Mn3Si2 (space group P4/mbm), (211) surface plane | ML-RPBE | adsorption energy of CO by RPBE -1.47 eV
Sc2Pt5B4 (space group C2/m), (310) surface plane | ML-r²SCAN | adsorption energy of H by r2SCAN -0.66 eV
Zr4Pd7Ga6 (space group Im-3m), (310) surface plane | ML-BEEF-vdW, on RPBE's structures | adsorption energy of H by BEEF-vdW -0.68 eV
NaCoSi (space group P4/nmm), (001) surface plane | ML-BEEF-vdW, on RPBE's structures | adsorption energy of OH by BEEF-vdW -0.81 eV
ORhGe (space group F-43m), (100) surface plane | ML-BEEF-vdW, on RPBE's structures | adsorption energy of O by BEEF-vdW 1.04 eV
LaRu4As12 (space group Im-3), (211) surface | ML-r²SCAN | adsorption energy of H by r2SCAN -0.43 eV
Ga3SnGeTe4 (space group Cmmm), (010) surface plane | an ML model of the study of adsorption in HSE06 (starting from r2SCAN+rVV10's structures) | adsorption energy of H by HSE06 0.48 eV
K5Li2Te2 (space group P4/nmm), (102) surface plane | ML-RPBE | adsorption energy of N by RPBE 0.49 eV
CaTaRh2 (space group R-3m), (10-14) surface plane | ML-BEEF-vdW, on RPBE's structures | adsorption energy of N by BEEF-vdW -1.29 eV
Nb4GaGe2 (space group Cmcm), (130) surface | ML-RPBE | adsorption energy of H by RPBE -1.06 eV
AgScZrTiSe6 (space group P1), (001) surface | an ML model of the study of adsorption in HSE06 (starting from r2SCAN's structures) | adsorption energy of H by HSE06 0.95 eV
SmAu4In (space group F-43m), (110) surface plane | ML-RPBE | adsorption energy of C by RPBE 3.67 eV
LaRh2Cu (space group I4/mmm), (112) surface plane | an ML model of the study of adsorption in HSE06+D4 (starting from r2SCAN+rVV10's structures) | adsorption energy of COOH by HSE06+D4 -2.26 eV
scandium sesquitelluride (space group Fddd), (010) surface plane | an ML model of the study of adsorption in HSE06+D4 (starting from r2SCAN+rVV10's structures) | adsorption energy of O by HSE06+D4 0.31 eV
RuIr2Ga3 (space group Cmmm), (010) surface plane | ML-r²SCAN | adsorption energy of O by r2SCAN 0.71 eV
Y2GaTe (space group Cmcm), (011) surface plane | an ML model of the study of adsorption in HSE06+D4 (starting from r2SCAN's structures) | adsorption energy of CO by HSE06+D4 -1.69 eV
DyPtGa (space group P-62m), (11-21) surface plane | ML-r²SCAN | adsorption energy of H by r2SCAN -0.57 eV
NiPtSi (space group Pnma), (210) surface plane | an ML model of the study of adsorption in HSE06+D4 (starting from r2SCAN's structures) | adsorption energy of H by HSE06+D4 -0.67 eV
SrAg8Sb4 (space group I4/mmm), (100) surface plane | an ML model of the study of adsorption in HSE06+D4 (starting from r2SCAN's structures) | adsorption energy of H by HSE06+D4 -0.02 eV
Nb12IrAu3 (space group Pmmm), (011) surface plane | ML-r²SCAN | adsorption energy of CH3 by r2SCAN -0.37 eV
Mg2Pd2Zn (space group P4/mbm), (201) surface plane | ML-RPBE | adsorption energy of CH3 by RPBE 0.94 eV
FrK2Cu3As2 (space group I-4), (121) surface plane | ML-r²SCAN | adsorption energy of H by r2SCAN 0.10 eV
Mg2RhSi2 (space group C2/m), (001) surface plane | ML-r²SCAN | adsorption energy of H by r2SCAN -0.33 eV
CaYNbSeO8 (space group C2/m), (001) surface | an ML model of the study of adsorption in HSE06 (starting from r2SCAN+rVV10's structures) | adsorption energy of O by HSE06 3.71 eV